Compound & Space group & System & Theory & Electron effective mass [m_e] \\
\hline
triclinic Ga7Si8AsO28 & P1 & - & ML-r2SCAN meta-GGA & 1.6 \\
triclinic C6H9NO7Se & P-1 & - & ML-r2SCAN+rVV10 & 6 \\
monoclinic Zn4Mg6Ge3Zr7N20 & Pm & carriers: electrons & ML-HSE06 with spin-orbit coupling where it matters & 0.6 \\
Pr2(HSbO3)3·H2O & P21/c & - & ML-r2SCAN meta-GGA & 1.9 \\
orthorhombic InGa4Se7 & Pmn21 & - & ML-r2SCAN+rVV10 & 4 \\
Cs2GdYS4 & P-3m1 & - & ML-r2SCAN+rVV10 & 0.6 \\
triclinic C12H26Br2N2O2 & P-1 & - & ML-r2SCAN+rVV10 & 2.2 \\
triclinic Li8Te2O9 & P-1 & - & ML-r2SCAN meta-GGA & 1.4 \\
orthorhombic Sr7PbCu16O24 & Pmmm & - & ML-r2SCAN+U & 1.5 \\
ScGaO3 & C2/c & - & ML-r2SCAN meta-GGA & 0.5 \\
tetragonal CaMg2In2Ga4H24 & I-42m & - & ML-r2SCAN+rVV10 & 0.8 \\
Ba4Cr2WO12 & R3m & - & ML-r2SCAN meta-GGA & 12 \\
orthorhombic Li8As2Se & Immm & - & ML-r2SCAN+rVV10 & 0.4 \\
orthorhombic NdBi2NbO7 & Imma & - & ML-r2SCAN meta-GGA & 0.8 \\
triclinic K3LiSb4Te12O48 & P1 & - & ML-r2SCAN+U & 0.5 \\
monoclinic Al6Se4S2Br3Cl3 & Cm & - & ML-r2SCAN+rVV10 & 0.5 \\
cubic Fr2TlYF6 & Fm-3m & - & ML-r2SCAN meta-GGA & 0.8 \\
In2Ga4O9 & Pbam & - & ML-r2SCAN meta-GGA & 0.25 \\
Cr2(TeO4)3 & R-3 & - & ML-r2SCAN+U & 6 \\
orthorhombic Tl2CoF4 & Pnma & - & ML-r2SCAN meta-GGA & 0.9 \\
monoclinic C8H16N2O2S2 & P21/c & - & ML-r2SCAN+rVV10 & 4 \\
rhombohedral ZnAlSbTe & R3m & - & ML-r2SCAN meta-GGA & 0.18 \\
Cs6Zn2HgS6 & I4/mmm & - & ML-r2SCAN+rVV10 & 0.6 \\
cubic Cs2KMoF6 & Fm-3m & - & ML-r2SCAN+U & 0.5 \\